Machine-learning estimates, not calculations

crystal & functional & remark & W_sep [J/m^2] \\
\hline
tetragonal MnGa(001)/hexagonal Zr5Si3(10-10) interface & ML-estimated r2SCAN+rVV10 & - & 3.8 \\
orthorhombic TiSi(110)/trigonal La2O3(01-11) interface & ML-estimated r2SCAN+rVV10 & this method failed a lab check: work of separation & 1.4 \\
trigonal Ti6O(0001)/cubic VRh3(111) interface & ML-estimated r2SCAN+rVV10 & - & 5.5 \\
hexagonal Be(0001)/hexagonal Ti3AlC2(0001) interface & ML-estimated r2SCAN+rVV10 & - & 4.4 \\
Pnma Sb2S3(100) on P-43m Cu3VSe4(110) & ML-estimated r2SCAN+rVV10 & - & 0.5 \\
rhombohedral Sb(0001)/cubic BaO(100) interface & ML-estimated r2SCAN+rVV10 & this method failed a lab check: work of separation & 0.4 \\
monoclinic Sr2Ru3O10(10-1)/tetragonal TaRu(101) interface & ML-estimated r2SCAN+rVV10 & - & 4.9 \\
I4/m Nb5Se4(110) on P63/mmc Os(0001) & ML-estimated r2SCAN+rVV10 & - & 2.5 \\
Au(001) coating on HfSi2(101) & ML-estimated r2SCAN+rVV10 & this method has passed no lab check, and failed one on pairs that react & 2.6 \\
tetragonal TiAl(110)/hexagonal PtSn(10-10) interface & ML-estimated r2SCAN+rVV10 & - & 2.4 \\
cubic GaSb(110)/orthorhombic Sr2In2O5(100) interface & ML-estimated r2SCAN+rVV10 & - & 1.8 \\
P63/mmc NiAs(10-10) on I41/a CaZnF4(001) & ML-estimated r2SCAN+rVV10 & this method failed a lab check: work of separation & 0.3 \\
Pnma SrHfO3(101) on Pa-3 PtP2(100) & ML-estimated r2SCAN+rVV10 & - & 1.4 \\
orthorhombic CrB(111)/cubic NiSi2(110) interface & ML-estimated r2SCAN+rVV10 & - & 3.1 \\
cubic Na(100)/hexagonal Ti3Al(0001) interface & ML-estimated r2SCAN+rVV10 & - & 1.2 \\
cubic Fe3Al(100)/cubic TiRu(100) interface & ML-estimated r2SCAN+rVV10 & - & 4.3 \\
cubic ScSb(100)/tetragonal Ca4Sb2O(001) interface & ML-estimated r2SCAN+rVV10 & this method failed a lab check: work of separation & 0.5 \\
tetragonal AgAuF4(101)/tetragonal GeO2(110) interface & ML-estimated r2SCAN+rVV10 & - & 0.8 \\
cubic CdF2(111)/cubic Si(100) interface & ML-estimated r2SCAN+rVV10 & - & 1.3 \\
cubic TmTl(110)/rhombohedral Bi2GeTe4(0001) interface & ML-estimated r2SCAN+rVV10 & this method failed a lab check: work of separation & 1.2 \\
tetragonal TiAl3(112)/trigonal CaMg2As2(0001) interface & ML-estimated r2SCAN+rVV10 & this method failed a lab check: work of separation & 1.2 \\
cubic Pt(111)/cubic CdS(111)A interface & ML-estimated r2SCAN+rVV10 & this method failed a lab check: work of separation & 1.9 \\
monoclinic CoGe(001)/cubic LuS(100) interface & ML-estimated r2SCAN+rVV10 & - & 2.8 \\
cubic YbHg(110)/cubic LaNi2(110) interface & ML-estimated r2SCAN+rVV10 & - & 2.4 \\
tetragonal TiAl(001)/cubic CaS(100) interface & ML-estimated r2SCAN+rVV10 & this method failed a lab check: work of separation & 1.5 \\
tetragonal Mo3B2(110)/hexagonal RhTe(10-11) interface & ML-estimated r2SCAN+rVV10 & - & 3.6 \\
I41md NbAs(001) on P-3m1 BaMg2Sb2(0001) & ML-estimated r2SCAN+rVV10 & this method failed a lab check: work of separation & 2.1 \\
P63/mcm Nb5N6(0001) on Fd-3m Ge(111) & ML-estimated r2SCAN+rVV10 & this method failed a lab check: work of separation & 2.2 \\
Pm-3m YAg(100) on P63/mmc Zr(10-10) & ML-estimated r2SCAN+rVV10 & - & 2.7 \\
cubic SrPd2(110)/cubic Au(100) interface & ML-estimated r2SCAN+rVV10 & - & 2.5 \\
cubic Na(100)/cubic Cr(110) interface & ML-estimated r2SCAN+rVV10 & - & 1.3 \\
cubic HoHg(110)/tetragonal Ba2PbO4(110) interface & ML-estimated r2SCAN+rVV10 & this method failed a lab check: work of separation & 2.7 \\